| Compound | Space group | Method | Interband ε2 (2 eV) |
|---|---|---|---|
| Sc₅PdCu₄ | P4/mmm | ML-r2SCAN | 5.84 |